Machine-learning estimates for real and hypothetical materials.

When the (110) surface of Tl3Sb3As2Se12 (P1) is calculated with ML-r2SCAN+rVV10, the ionization potential is 5.27 eV.
We ran ML-r2SCAN with HSE06 band edges on nitrogen on the oxygen site (N_O) in orthorhombic Gd₂Lu₂V₂O₁₁ (Pccm) (remark: further charges may be stable) and found that its transition level above valence band (0/-1) is 2.00 eV.